These calculated values have been blurred a little, so none is exact.

The predicted lowest energy found relative to the nearest pair (charge +2, 2.52 Å apart) for As on C's site next to As on C's site in C (Fd-3m), using approximate DFT (r2SCAN), is -2.00 eV.
The value we adopt for the approximate hybrid DFT (HSE06) energy relative to the main interface site (in place of Si, in the second atomic layer of Si) of Te in place of Ge or Si at the interface of Ge on Si(001) (1.69×10¹⁴ per cm²) is 0.0 eV.
Density functional theory with approximate hybrid DFT (HSE06) puts the transition level below conduction band (+1/0) for a defect pair of Ca at the Al position and Ti at the Al position in alpha-Al₂O₃ at 7.5 eV.
The entry for diffusion of W-site Ga via W vacancies in bcc W records the approximate DFT (r2SCAN) migration barrier (in all three dimensions) as about 2.4 eV.
Approximate HSE06+SOC segregation energy from the bulk for Ga for Ge in plane 2 (site 4, with 1 Ti, 3 Ge and 1 Si as neighbours) at a contact of amorphous Ti0.33(Si,Ge)0.67 on Si0.5Ge0.5, sample 4: about -1.34 eV.
Our approximate hybrid DFT (HSE06) estimate of the partition energy (inside Al0.25Ga0.75As less inside GaAs) for the fluorine interstitial at the interface between Al₀.₂₅Ga₀.₇₅As and the GaAs(001) substrate (1.56×10¹⁴ cm⁻²) is about -0.62 eV.
The table lists the approximate hybrid DFT (HSE06) binding energy (positive if they attract) (P_Si(+1) + v_C(+1) → P_Si–v_C(+2)) for a defect pair of P at the Si position and the C vacancy in 3C-CSi (F4̄3m, no. 216) as 0.1 eV.
Going by approximate hybrid DFT (HSE06), the binding energy (positive if they attract) (between neutral defects) for a defect pair of Cd at the Ga position and a H interstitial in zinc-blende GaP should be about 2.74 eV.
The approximate DFT (r2SCAN) prediction for the activation energy of diffusion of diffusion of W-site Ru via W vacancies in bcc W is about 5.61 eV.
Q: What is the approximate DFT (r2SCAN) migration barrier (in all three dimensions) for Wᵢ migration in bixbyite O₃Sc₂ (+6 charge state) (remark: r2SCAN's barrier changed by -1.05 eV from the smaller supercell to the larger, so it may not be converged in the cell's size; In r2SCAN a form with the displaced host atom further from the guest, or the host further rearranged, lies up to 1.3 eV below the lowest compact form)? A: 2.7 eV.
